ML-DFT-r2SCAN predicts that the As–Sn antisite pair in Ni2SnAs in No. 187 (charge: 0) has an E_f (close antisite pair) of 0.81 eV. ML-DFT-r2SCAN gives C and Te on each other's sites in V6CTe2 in C2/m (charge: 0) an E_f (close antisite pair) of 3.88 eV.